Rough figures, taken from calculations and perturbed at random

beta-Si3N4, nitrogen vacancy beside a germanium atom occupying a silicon site
functional: approximate HSE06
binding energy (positive if they attract) (Ge_Si(-2) + v_N(-1) → Ge_Si–v_N(-3)): 1.45 eV

sapphire (Al2O3), Ge_Al-Mg_Al complex
functional: approximate HSE06
remark: some electrons of Ge_Al–Mg_Al(-3) may be the host's own; some electrons of Ge_Al–Mg_Al(-4) may be the host's own
-3/-4 level relative to the VBM: 8.57 eV

4H-SiC, nitrogen atom at an interstitial site paired with interstitial oxygen
functional: approximate HSE06
remark: N_i–O_i can rearrange into a lower defect; N_i can rearrange into a lower defect
neutral binding energy: 1.76 eV

rutile GeO2, nearest-neighbor pair of a H atom at an interstitial site and a vacant O site
functional: approximate HSE06
remark: the atom fills the vacancy
defect-pair binding energy for v_O(0) + H_i(+1) → v_O–H_i(+1): 1.5 eV

BN (space group F-43m), Ca_B + V_B complex, q = -4, zinc-blende
functional: approximate r2SCAN
migration barrier (in all three dimensions): 3.87 eV

monoclinic ZrO2, nearest-neighbor pair of Ca in place of one Zr atom and an Al_Zr substitution
functional: approximate HSE06
remark: the host may rearrange around Al_Zr–Ca_Zr(0); the host may rearrange around Ca_Zr(0)
neutral-state association energy: 1.12 eV

2H-MoS2 (space group P63/mmc), Cl on the S sublattice directly beside Cl substituting for S
functional: approximate HSE06
transition level for +1/0 relative to the VBM: 0.41 eV

hafnon, HfSiO4, Si on Hf's site next to Y on Hf's site
functional: approximate HSE06
ε(-1/-2) above the valence band maximum: 5.24 eV

HfZrO4 (space group Pc), complex of a La_Hf substitution and a H interstitial, an ordered alloy
functional: approximate HSE06
remark: the host may rearrange around La_Hf–H_i(+2)
thermodynamic charge transition level (+2/+1) from the valence band: -0.04 eV

monoclinic HfO2 (space group P21/c), Ca on Hf's site next to Ti on Hf's site
functional: approximate HSE06
remark: the host may rearrange around Ca_Hf–Ti_Hf(+2); the host may rearrange around Ca_Hf(0)
binding energy associated with Ca_Hf(0) + Ti_Hf(+1) + h⁺ → Ca_Hf–Ti_Hf(+2): 0.46 eV

fluorite CaF2, Y_Ca substitution paired with a H interstitial
functional: approximate HSE06
remark: the host may rearrange around Y_Ca–H_i(-1); the host may rearrange around Y_Ca–H_i(-2)
transition level for -1/-2 relative to the VBM: 9.61 eV

Nb (space group Im-3m), Ge hopping via vacancies, bcc, on Nb's site, paired with a vacancy of Nb
functional: approximate r2SCAN
long-range migration barrier (in all three dimensions): 0.87 eV

w-AlN, Zn atom occupying an Al site beside Be substituting for Al
functional: approximate HSE06
binding energy (attraction positive) for Be_Al(-1) + Zn_Al(-1) → Be_Al–Zn_Al(-2): -0.66 eV

ZnSe, Ga interstitial, q = +3, zinc-blende
functional: approximate HSE06
activation energy for migration (in all three dimensions): 1.81 eV

Rh (space group Fm-3m), vacancy-mediated palladium diffusion, fcc, on Rh's site, paired with a vacancy of Rh
functional: approximate r2SCAN
energy barrier for diffusion (excluding formation) (in all three dimensions): 1.91 eV

wurtzite BeO, interstitial Ti atom in the +2 charge state, unpaired electrons: 2
functional: approximate r2SCAN
migration barrier (within the (0 0 1) plane): 0.6 eV